CsPmS2 (P63/mmc) by ML-r2SCAN+rVV10 => enthalpy of formation -2.16 eV/atom
C7H10OS4Si (P-1) by ML-r2SCAN+rVV10 => enthalpy of formation -0.18 eV/atom
Pd3MgRu (Pmma) by ML-r²SCAN => enthalpy of formation -0.22 eV/atom
La2Nb2(TeO4)(PO4)4(SO4) (P1) by ML-HSE06 => enthalpy of formation -2.42 eV/atom
H3 Nb2 Ni16 Sc3 (P-62m) by ML-r²SCAN => enthalpy of formation -0.32 eV/atom
CsK3Na5P3 (P-3m1) by ML-r2SCAN+rVV10 => enthalpy of formation -0.42 eV/atom
Al3 La4 (P6/mmm) by ML-PBEsol => enthalpy of formation -0.30 eV/atom
Cu1 Mn2 Na3 O24 Te6 (P-1) by ML-r2SCAN+U => enthalpy of formation -1.36 eV/atom
As3 Ca12 Er2 S12 Sc1 (Cm) by ML-r2SCAN+D4 => enthalpy of formation -2.28 eV/atom
Ge2 Hf3 Mg1 (P63/mmc) by ML-r²SCAN => enthalpy of formation -0.48 eV/atom
Zr6Al10Ga3Co3 (P4/mmm) by ML-r²SCAN => enthalpy of formation -0.57 eV/atom
Ti8B3N4O (Cm) by ML-r²SCAN => enthalpy of formation -1.70 eV/atom